## CsGaSi7Te13S2 (space group P212121)
ML-r2SCAN+rVV10 results
mean κ_lat at 300 K with no phonon–isotope scattering (r2SCAN phonon BTE): 0.33 W/(m K)

## monoclinic C6H6BNO4 (space group P21/c, no. 14)
ML-r2SCAN+rVV10 results
K_0: 17.9 GPa

## amorphous Se0.67Sb0.18Te0.09Sr0.06
ML-r2SCAN results
remark: a learned potential made the glass
dielectric constant κ (static): 20.7

## InSbTe3 (space group C2/m)
ML-r2SCAN+rVV10 results
estimated band-gap energy: 0.15 eV

## zinc chromite (100) (Fd-3m) grown on silver gallium sulfide (110) (I-42d)
ML-r2SCAN+rVV10 results
remark: this method failed a lab check
interfacial work of separation: 1.50 J m-2

## molybdenum disulfide monolayer in contact with chromium(100)
ML-r2SCAN+rVV10 results
ideal work of separation (unrelaxed): 3.39 J m-2

## LiThAl44Si14 (space group P4/m)
ML-r2SCAN, from the Fermi surface results
average plasma frequency ω_p: 6.07 eV

## cubic BeCr2Se4 (space group Fd-3m, no. 227)
ML-r2SCAN results
remark: without LO-TO splitting
highest-frequency Γ mode without LO–TO splitting: 426 cm-1

## Ti4Ru3Pd (space group R-3m)
ML-r2SCAN results
K_0: 210 GPa

## Ru3Si (space group P1)
ML-r2SCAN results
K_0: 286 GPa

## amorphous tantalum titanium oxynitride (Ta0.94Ti0.06O0.782N1.125)
ML-r2SCAN+rVV10 results
remark: a learned potential made the glass
ρ: 8.91 g/cc

## hexagonal Zr2Co3Cu (space group P63/mmc, no. 194)
ML-r2SCAN results
estimated band-gap energy: 0.00 eV

## silicon(111)–Cr3Ga interface, with interfacial P
ML-r2SCAN with HSE06 band edges results
remark: this method failed a lab check
electron Schottky barrier: 0.41 eV

## triclinic NaBa2WO4N (space group P1, no. 1)
ML-r2SCAN results
total (electronic + ionic) dielectric constant: 15.4

## orthorhombic Ta4Ir5In (space group Pmmm, no. 47)
ML-r2SCAN results
shear modulus G: 103 GPa

## β-Al0.25In0.25Ga1.5O3/β-AlInxGa1−xO3 (x = 0.25) heterojunction, strained to β-Ga2O3 (−201)
an ML model of a dielectric-dependent hybrid + SOC results
remark: this method failed a lab check
conduction band discontinuity ΔE_c (positive if higher in β-AlIn0.25Ga0.75O3): 0.52 eV

## tetragonal Sr3Be2CdS2O4 (space group I41md, no. 109)
ML-r2SCAN results
K_0: 86 GPa

## tetragonal V2WZn (space group P4/mmm, no. 123)
ML-r2SCAN results
free-carrier plasma frequency: 2.83 eV

## (Rb,Al)O_x-inserted amorphous SiO2/HfO2 (inserted cations: 75% Rb, 25% Al)
ML-r2SCAN results
remark: a learned potential made the glass; this method failed a lab check; the HfO2 is largely crystalline
ΔV_T: -1.631 V

## amorphous Si0.58Ti0.26Zr0.16Ox
ML-r2SCAN results
remark: a learned potential made the glass
dielectric constant κ (static): 8.2

## monoclinic RhOI (space group C2/m, no. 12)
ML-r2SCAN+D4 results
estimated band-gap energy: 0.71 eV

## rhombohedral La4InGa2 (space group R-3m, no. 166)
ML-r2SCAN results
shear modulus G: 17.5 GPa

## monoclinic ZnSc4Hf(PO4)6 (space group Cm, no. 8), (010) surface plane
ML-r2SCAN results
E_vac − E_VBM: 7.39 eV

## rhombohedral Mg6Fe7Co7B4 (space group R-3m, no. 166), (10-17) surface plane
ML-RPBE results
H adsorption energy (RPBE): -0.61 eV

## P-43m Cu3NbSe4(110) on P63cm GdInO3(10-10)
ML-r2SCAN+rVV10 results
remark: this method failed a lab check
interfacial work of separation: 0.96 J m-2

## amorphous P0.48Zr0.23Si0.23La0.06O2.21
ML-r2SCAN+rVV10 results
remark: a learned potential made the glass
elastic modulus (E): 63 GPa

## orthorhombic Lu3BC3 (space group Cmcm, no. 63)
ML-r2SCAN results
free-carrier plasma frequency: 1.90 eV

## rhombohedral Li2Cd2S3 (space group R-3m, no. 166), Cd antisite on the S site, growth conditions most conducive to defect formation
ML-r2SCAN with HSE06 band edges results
remark: further charges may be stable
midgap formation energy: 1.60 eV

## triclinic C10H8Cl2N2S2Si (space group P-1, no. 2)
ML-r2SCAN+rVV10 results
estimated band-gap energy: 2.67 eV

## monoclinic Li4NbO4 (space group P2/c, no. 13), Nb and Li on each other's sites, charge: 0
ML-r2SCAN results
site-exchange energy for two neighboring atoms: 3.17 eV

## BiGaO3/PbSnO3 on Sr0.5Pb0.5HfO3(001)
an ML model of a dielectric-dependent hybrid + SOC results
remark: this method failed a lab check
valence band discontinuity ΔE_v (positive if higher in BiGaO3): 0.28 eV

## amorphous Sn0.54Ga0.3W0.16O2.01
ML-r2SCAN results
remark: a learned potential made the glass
dielectric constant κ (static): 13.4